{"compound": "MgPd2NiO6", "space_group": "Cmmm", "system": "O vacancy", "method": "ML-r²SCAN with HSE06 band edges", "remark": "further charges may be stable", "transition level above valence band (0/-1) [eV]": 1.1}
{"compound": "Fr3Rb5(SeH)4I4", "space_group": "R3m", "method": "ML-r²SCAN+rVV10", "formation energy [eV/atom]": -1.2}
{"compound": "cubic ruthenium aluminide (110)/cubic barium stannate (110) interface, lattice match 2", "method": "ML-r²SCAN+rVV10", "remark": "this method failed a lab check", "work of separation [J/m²]": 2.2}
{"compound": "junction between β-Ga₀.₅Al₁.₅O₃ and β-Ga₁.₂₅Al₀.₇₅O₃ on β-Al₀.₂₅Ga₁.₇₅O₃(010)", "method": "an ML model of a dielectric-dependent hybrid with spin–orbit coupling", "remark": "this method failed a lab check", "hole barrier from the first layer into the second [eV]": -0.2}
{"compound": "monoclinic CuGdHO₅S", "space_group": "P2₁/m", "method": "ML-r²SCAN+rVV10", "electron effective mass [m_e]": 14}
{"compound": "Ni₀.₆₅Al₀.₃₅ metallic glass", "method": "ML-r2SCAN meta-GGA", "remark": "a learned potential made the glass; the modulus is about 15% above a fully relaxed glass's", "Young's modulus [GPa]": 127}
{"compound": "Ni alloyed with Ir (T = 750 K)", "method": "ML-r2SCAN meta-GGA", "free energy of segregation to grain boundaries [eV]": -0.2}
{"compound": "tetragonal zirconium silver telluride ZrAgTe", "space_group": "P4/nmm", "system": "Va_Te (q = 0), in the tellurium-rich limit", "method": "ML-r²SCAN+rVV10", "formation energy [eV]": 3.0}